These calculated values have been blurred a little, so none is exact

approximate HSE06 predicts that the nearest-neighbour configuration of substitutional Si on the Hf site and an interstitial O atom in polar orthorhombic HfO2 has a binding energy, neutral complex from neutral partners of 1.49 eV.